Estimated by a model fitted to DFT

monoclinic HfZrO4 [Pc, No. 7], titanium–nitrogen defect pair (TiZr–NO), an ordered alloy
functional: ML-estimated HSE06
E_bind (neutral defects, energy released on pairing): 0.3 eV

wurtzite AlN [P63mc, No. 186], calcium–arsenic defect pair (CaAl–AsN)
functional: ML-predicted HSE06
E_bind (EF at the VBM, energy released on pairing): 2.59 eV

β-Si3N4, carbon–phosphorus defect pair (C_i–P_Si)
functional: ML-HSE06
E_bind (P_Si (q = +1) + C_i (q = 0) → (P_Si-C_i) (q = +1), energy released on pairing): 0.68 eV

monoclinic Ga2O3, tungsten–silicon defect pair (WGa–SiO)
functional: estimated HSE06
E_bind (EF at the CBM, energy released on pairing): 1.31 eV

h-BN [P63/mmc], Na on B's site next to O on N's site
functional: ML-predicted HSE06
remark: shallow levels aren't counted
acceptor level (0/−) above Ev: 1.68 eV

monoclinic HfO2 [P21/c, No. 14], oxygen-vacancy-assisted migration of oxygen-site nitrogen, monoclinic, singly positive
functional: ML-predicted HSE06
migration barrier: 2.34 eV

zinc-blende GaAs [F-43m], Al on Ga's site next to interstitial vanadium (V, which isn't a vacancy)
functional: estimated HSE06
E_bind (Al_Ga (q = 0) + vanadium_i (q = +2) → (Al_Ga-vanadium_i) (q = +2), energy released on pairing): 0.06 eV

bixbyite In2O3 [Ia-3, No. 206], titanium–boron defect pair (TiIn–BIn)
functional: ML-estimated HSE06
E_bind (neutral defects, energy released on pairing): 0.15 eV

anatase TiO2 [I41/amd], interstitial Be next to interstitial Na
functional: ML-predicted HSE06
E_bind (Be_i (q = +2) + Na_i (q = +1) → (Be_i-Na_i) (q = +3), energy released on pairing): -0.12 eV

α-quartz SiO2, germanium–beryllium defect pair (GeSi–BeSi)
functional: surrogate HSE06
E_bind (Be_Si (q = 0) + Ge_Si (q = 0) → (Be_Si-Ge_Si) (q = 0), energy released on pairing): 0.27 eV

cubic SiGe [F-43m, No. 216], cobalt hopping between interstitial positions, ordered zinc-blende, singly positive
functional: estimated HSE06
migration barrier: 0.67 eV

4H-SiC [P63mc], Be on Si's site next to interstitial N
functional: ML-predicted HSE06
E_bind (neutral defects, energy released on pairing): 3.46 eV